Surrogate-model predictions

Pm3̄m ZrIr₃(100) covered by Fm3̄m ThSe(100)
functional: ML-predicted r2SCAN+rVV10
work of separation per unit area: 3.6 J m-2

Fe(110)–rhombohedral oxyfluoride-type YOF(0001) interface
functional: ML-predicted r2SCAN+rVV10
remark: this method failed a lab check: a work of adhesion's change between two substrates
interface separation energy: 0.6 J m-2

P6/mmm YbSi2(11-21) on P42/nmc HfO2(001)
functional: ML-predicted r2SCAN+rVV10
remark: this method failed a lab check: work of separation
work of separation per unit area: 1.1 J m-2

Sc(0001) on NbSi2(0001) (C40 structure)
functional: ML-predicted r2SCAN+rVV10
remark: this method has passed no lab check, and failed one on pairs that react
interface separation energy: 3.8 J m-2